Estimates for ideal, clean interfaces

orthorhombic Gd3GaO6 (110)/cubic Y2Ti2O7 (100) interface by surrogate r²SCAN+rVV10 → separation work 1.42 J m-2
hexagonal YCu5 (11-21)/cubic HoTl (111) interface by surrogate r²SCAN+rVV10 → separation work 2.52 J m-2
face-centered cubic Pb (100)/triclinic HfZrO4 (101) [baddeleyite (-101)] interface by surrogate r²SCAN+rVV10 (remark: this method failed a lab check: work of separation) → separation work 0.6 J m-2
Fm-3m Ir(100) on C2/m Ni3Sn4(20-1) by surrogate r²SCAN+rVV10 → separation work 3.88 J m-2
P63/mmc PtSb(10-10) on I-4 Cu2ZnGeTe4(001) by surrogate r²SCAN+rVV10 (remark: this method failed a lab check: work of separation) → separation work 0.83 J m-2
Pm-3m Ni3Si(100) on Fm-3m ScS(100) by surrogate r²SCAN+rVV10 → separation work 2.7 J m-2
tetragonal TaAs (001)/face-centered cubic Au (111) interface by surrogate r²SCAN+rVV10 → separation work 3.13 J m-2
FeB-structured HfSi (210) covered by Sr (111) by surrogate r²SCAN+rVV10 (remark: this method has passed no lab check, and failed one on pairs that react) → ideal work of separation (W_sep) 1.6 J m-2
P63/mmc Ru(0001) on Fm-3m LaBi(100) by surrogate r²SCAN+rVV10 → separation work 2.35 J m-2
body-centered cubic Na (100)/tetragonal BaNb4O6 (001) interface by surrogate r²SCAN+rVV10 → separation work 1.35 J m-2
trigonal Sc2C (01-11)/monoclinic HgCdO2 (100) interface by surrogate r²SCAN+rVV10 (remark: this method failed a lab check: work of separation) → separation work 5.9 J m-2
cubic CoSi2 (110)/trigonal Tm2O2S (01-11) interface by surrogate r²SCAN+rVV10 (remark: this method failed a lab check: work of separation) → separation work 1.33 J m-2
face-centered cubic Th (100)/t-HfO2 (001) interface by surrogate r²SCAN+rVV10 (remark: this method failed a lab check: work of separation) → separation work 2.23 J m-2
cubic LaRu2 (110)/orthorhombic ScGe (010) interface by surrogate r²SCAN+rVV10 → separation work 2.86 J m-2
Pm-3m HoMg(100) on P-31c Ti3O(10-11) by surrogate r²SCAN+rVV10 → separation work 2.91 J m-2
face-centered cubic Al (100)/orthorhombic BaSiN2 (010) interface by surrogate r²SCAN+rVV10 (remark: this method failed a lab check: work of separation) → separation work 0.51 J m-2